{"compound": "In0.25Ga0.75As/MgS on GaP(001)", "method": "ML-HSE06+SOC", "remark": "this method failed a lab check", "CBO (MgS relative to In₀.₂₅Ga₀.₇₅As) [eV]": 0.5}
{"compound": "Ag₂CuSiO₄", "space_group": "I-4", "method": "ML-r2SCAN", "ω_p [eV]": 1.0}
{"compound": "ScGe (010)/AgAuF₄ (100)", "method": "ML-r2SCAN+rVV10", "remark": "this method failed a lab check", "work of separation W_sep [J m-2]": 4.4}
{"compound": "largely disordered AuNi/a-HfO₂ interface, with 7 O/nm² at the interface", "method": "ML-r2SCAN", "remark": "a learned potential made the glass; this method failed a lab check", "EWF [eV]": 6.0}
{"compound": "Cd₂SnSiAs₄", "space_group": "I-4", "system": "Cr substitutional on Cd", "method": "an ML model of the study of a defect (r2SCAN+rVV10, against HSE06's band edges)", "remark": "further charges may be stable", "E_f(defect) at E_F = (E_V + E_C)/2 for the most favorable chemical potentials [eV]": 1.1}
{"compound": "Na₈SrLi₁₄Mg₂In₇", "space_group": "P4mm", "method": "ML-r2SCAN", "shear modulus G [GPa]": 12}
{"compound": "MoB/Si (111) interface, with C segregated at the interface", "method": "ML-r2SCAN", "energy per unit interface area [J m-2]": 1.6}
{"compound": "monolayer WSe2 on Pt(110)", "method": "ML-r2SCAN+rVV10", "work of separation without relaxation [J m-2]": 1.4}